Crystal; Symmetry; System; Method; Remark; Result
PdIn₂SiSe₆; P3₁, #144; -; ML-r2SCAN; -; effective mass of a hole (m*h) 2.40 m_0
BaSrTeWO₆; P-1, #2; -; ML-r2SCAN; -; effective mass of a hole (m*h) 1.59 m_0
Sc7Fe6Ga; R-3; (01-12) surface; ML-r2SCAN; -; DFT-r2SCAN adsorption energy of atomic hydrogen -1.05 eV
CsZnInP₂(100); Pnma, #62; -; ML-r2SCAN+rVV10; -; E_vac − E_VBM 2.79 eV
Sr₂₃CaNi₂₄O₇₂; Cm, #8; -; ML-r2SCAN+U; -; shear modulus μ 41.2 GPa
K₄WS₅; P-1, #2; interstitial K (Kᵢ); ML-r2SCAN with HSE06 band edges; further charges may be stable; charge-state transition level (0/1+) referenced to the VBM 1.62 eV
FePdSb₆; Pn-3, #201; -; ML-r2SCAN+rVV10; -; plasma energy ħω_p 1.39 eV
NbZn₄RuO₉; P2/c, #13; -; ML-r2SCAN+U; -; B0 167 GPa
Fr₂GaAlTe₄(101); I-42m, #121; from the bulk band edges; ML-HSE06; -; E_vac − E_VBM 4.81 eV
IrSi₃As₃; Cmc2₁, #36; -; ML-r2SCAN; -; B0 118 GPa
Nb7VCr7Si8Tc; P4/mbm; (101) surface; ML-r2SCAN; -; DFT-r2SCAN adsorption energy of atomic fluorine -2.15 eV
Mg7V9Ga2Cu16; P21; -; ML-r2SCAN; -; ΔHf -0.04 eV/atom
VNbS₅; Cc, #9; -; ML-r2SCAN; without LO-TO splitting; highest phonon wavenumber at q = 0 (without LO–TO splitting) 527 cm⁻¹
PbTiO₃/LaScₓIn₁₋ₓO₃ (x = 0.75) heterojunction on BaZr₀.₇₅Hf₀.₂₅O₃(001); -; -; an ML model of a dielectric-dependent hybrid + SOC; this method failed a lab check; conduction band offset Ec(LaSc₀.₇₅In₀.₂₅O₃) − Ec(PbTiO₃) 2.92 eV
La₂AgZn₅; Cmcm, #63; -; ML-r2SCAN; -; plasma energy ħω_p 2.97 eV
ZnFe₂O₄(100) [Fd-3m]/ScVO₄(110) [I4₁/amd] interface; -; -; ML-r2SCAN+rVV10 with HSE06 band edges; -; valence band offset Ev(ZnFe₂O₄) − Ev(ScVO₄) 1.05 eV
ordered In₁.₇₅Al₀.₂₅O₃; P-1, #2; -; ML-HSE06; -; electronic part of the relative permittivity (εel) 3.97
GaAs₁₋ₓSbₓ (x = 0.6875)/In₀.₈₇₅Ga₀.₁₂₅As₀.₅₆₂₅Sb₀.₄₃₇₅ heterojunction on InP(001); -; -; ML-HSE06 + SOC; this method failed a lab check; conduction band offset Ec(In₀.₈₇₅Ga₀.₁₂₅As₀.₅₆₂₅Sb₀.₄₃₇₅) − Ec(GaAs₀.₃₁₂₅Sb₀.₆₈₇₅) -0.48 eV
C2/m ZnV2O6(10-1) on I4/mcm TlInTe2(110); -; -; ML-r2SCAN+rVV10; this method failed a lab check; work of separation (WoS) 0.30 J/m²
monolayer WSe₂/Sc(10-10); -; -; ML-r2SCAN+rVV10; -; ideal work of separation (unrelaxed) 2.05 J/m²
non-crystalline SiO₂-Y₂O₃-La₂O₃-Al₂O₃ (molar ratio 72.6:21:3.2:3.2); -; -; ML-r2SCAN+rVV10; a learned potential made the glass; dens. 3.64 g cm⁻³
BiGeSbO₆; P312, #149; Mg replacing Bi (Mg_Bi); ML-r2SCAN with HSE06 band edges; further charges may be stable; charge-state transition level (1−/0) referenced to the VBM 0.44 eV
In₀.₁₂₅Al₀.₀₆₂₅Ga₀.₈₁₂₅Sb/In₀.₅₆₂₅Al₀.₁₈₇₅Ga₀.₂₅As heterojunction on Hg₀.₃₇₅Mg₀.₆₂₅S(001); -; -; ML-HSE06 + SOC; this method failed a lab check; valence band offset Ev(In₀.₁₂₅Al₀.₀₆₂₅Ga₀.₈₁₂₅Sb) − Ev(In₀.₅₆₂₅Al₀.₁₈₇₅Ga₀.₂₅As) 1.04 eV
CaCN₂; R-3m, #166; O replacing N (O_N), at the allowed chemical potentials that minimize its formation energy; ML-r2SCAN with HSE06 band edges; further charges may be stable; ΔHf (EF = E_VBM + Eg/2) 2.28 eV